A fitted model's guesses for possibly hypothetical materials (not calculations)

## TiTe₂O₆ [P2₁]
ML-DFT-r2SCAN results
static dielectric constant κ: 23

## junction between InP₀.₁₈₇₅As₀.₈₁₂₅ and AlSb₀.₅As₀.₅ grown on GaSb(001)
ML-HSE06+SOC results
remark: this method failed a lab check
conduction band discontinuity ΔE_c (positive if higher in the second layer): 1.0 eV

## Ruddlesden–Popper Al₂Dy₂SrO₇, V_Al defect
ML-r²SCAN with HSE06 band edges results
remark: further charges may be stable; 4f levels left out
E(0/-) - E_VBM: 1.0 eV

## GePdSe₄ [P2/c]
ML-HSE06+D3 results
estimated band-gap energy: 0.4 eV

## rubidium lithium beryllium telluride (RbLiBeTe₂) [P2₁]
ML-r²SCAN+rVV10 results
electron band mass: 0.7 mₑ

## Sc3AlSi2 [Immm], (103) surface
ML-RPBE results
E_ads(N) from RPBE: -1.6 eV

## CsV₃O₁₂Se₂ [P6₃]
ML-DFT-HSE06 results
estimated band-gap energy: 3.9 eV

## monolayer h-BN on an In(101) electrode
ML-r²SCAN+rVV10 results
unrelaxed work of separation W_sep: 0.3 J/m2

## SnSrOS [Pnma]
ML-r²SCAN and r²SCAN+rVV10 results
static dielectric constant κ: 12

## amorphous Si49B32H19 at 2.183 g/cm³
ML-r²SCAN+rVV10 results
remark: a learned potential made the glass
per-atom formation energy: 0.2 eV/atom

## junction between Ge₀.₉₆₈₇₅Si₀.₀₃₁₂₅ and Al₀.₄₃₇₅Ga₀.₅₆₂₅As₀.₂₅P₀.₇₅ grown on In₀.₆₈₇₅Ga₀.₃₁₂₅P(110)
ML-HSE06+SOC results
remark: this method failed a lab check
valence band discontinuity ΔE_v (positive if higher in the first layer): 1.0 eV

## non-crystalline (TiO₂)₀.₆₂₁(Nb₂O₅)₀.₁₃₈(Sc₂O₃)₀.₁₃₁(Bi₂O₃)₀.₁₁
ML-r²SCAN+rVV10 results
remark: a learned potential made the glass
per-atom formation energy: -3.0 eV/atom